Surrogate-model predictions for possibly hypothetical materials (not calculations):

| Formula | Functional | Remark | Young's modulus [GPa] |
|---|---|---|---|
| amorphous SiPBOx (Si:P:B = 63:21:16) | ML-r2SCAN+rVV10 | a learned potential made the glass | 54 |
| amorphous YZrMgOx (Y:Zr:Mg = 75:15:10) | ML-r2SCAN+rVV10 | a learned potential made the glass | 118 |
| amorphous CaMgHfOx (Ca:Mg:Hf = 48:47:5) | ML-r2SCAN+rVV10 | a learned potential made the glass | 92 |
| amorphous Ta55Al31B14 oxide | ML-r2SCAN+rVV10 | a learned potential made the glass | 91 |
| amorphous InZnAlGeOx (In:Zn:Al:Ge = 68:21:6:5) | ML-r2SCAN+rVV10 | a learned potential made the glass | 106 |
| amorphous Al-La-O-N (cation ratio Al:La = 63:37, N/(N+O) = 0.47) | ML-r2SCAN+rVV10 | a learned potential made the glass | 117 |
| amorphous Si63Ti19P9Al9 oxide | ML-r2SCAN+rVV10 | a learned potential made the glass | 65 |
| amorphous Fe81B10Zr9 | ML-r²SCAN | a learned potential made the glass; the modulus is about 15% above a fully relaxed glass's | 139 |
| amorphous BMgSiCaOx (B:Mg:Si:Ca = 46:29:17:8) | ML-r2SCAN+rVV10 | a learned potential made the glass | 69 |
| amorphous Bi–Ge–Te–Se (13 at.% Bi, 25 at.% Ge, 50 at.% Te and 12 at.% Se) | ML-r2SCAN+rVV10 | a learned potential made the glass | 22 |
| amorphous Ge–As–Se (3 at.% Ge, 64 at.% As and 33 at.% Se) | ML-r2SCAN+rVV10 | a learned potential made the glass | 20 |
| amorphous Pb–Bi–Se (34 at.% Pb, 28 at.% Bi and 38 at.% Se) | ML-r2SCAN+rVV10 | a learned potential made the glass | 26 |